Estimated by a model fitted to DFT

Crystal	Theory	Remark	Work of separation [J/m²]
Fm-3m KCl(100)/I-42d CuPN2(101)	estimated r²SCAN+rVV10	-	0.91
Fd-3m Bi2Ru2O7(110) on P4/mmm TiAl(101)	estimated r²SCAN+rVV10	-	4.42
P63/mmc Dy(0001)/P63mc CdSe(10-10)	estimated r²SCAN+rVV10	this method failed a lab check: work of separation	1.74
P4/mmm TiAl(001)/Pnnm FeP2(101)	estimated r²SCAN+rVV10	this method failed a lab check: work of separation	5.45
P-6m2 WN(0001)/Fm-3m CaF2(110)	estimated r²SCAN+rVV10	this method failed a lab check: work of separation	0.76
F-43m GaAs(110)/Cmc21 Ge2ON2(110)	estimated r²SCAN+rVV10	-	0.94
P42/mnm MgH2(101)/C2/m MgMoO4(110)	estimated r²SCAN+rVV10	-	0.74
R-3m Sr2NBr(0001)/Fmmm Rb2P3(111)	estimated r²SCAN+rVV10	-	0.34
P21/m TaSe3(001)/Fm-3m Xe(110)	estimated r²SCAN+rVV10	this method failed a lab check: work of separation	0.16
Pnma BaCl2(100)/F-43m YNiBi(100)	estimated r²SCAN+rVV10	-	0.83
Fm-3m ThGe(100)/Fm-3m PbS(100)	estimated r²SCAN+rVV10	this method failed a lab check: work of separation	1.65
Pm-3m CoGa(110)/P63/mmc Mg(0001)	estimated r²SCAN+rVV10	-	2.04